A fitted model's guesses for possibly hypothetical materials.

ML-r2SCAN gives Rh₂ZrSi₃ (space group #139) an interconnect figure of merit ρλ of 20.4 ×10⁻¹⁶ Ω m².

ML-r2SCAN+rVV10 gives Fm-3m Al(111) on I-42m Ag2BaGeS4(001) an interface dipole barrier of -0.27 eV.